Estimates, from a fitted model

Table. ML-estimated volume per atom [Å³].
Ti4V2H18Br2O9: 10.22
ZnCrH4ClO3: 11.38
CuScBO₄: 10.29
KFeAu₃C₆N₆: 18.61
NdFeHSO5: 12.04
CaNi₂Ge₂: 16.62
CaHo₅H₂O₄: 14.99
NaSrAlSe₃: 26.6
LaAgAu2: 21.6
PrHo₃Se₆: 25.7
Sr₀.₉Ba₀.₁Cd₂P₂: 24.1
RbGd2Ag2.97Li0.03Te5: 30.6
K₁.₈Rb₀.₂MnS₂: 27.4
ZnYb₂C₂: 15.59
Ba₂Sr(TlO₃)₂: 17.25
H₈C₄SeN₂O: 9.94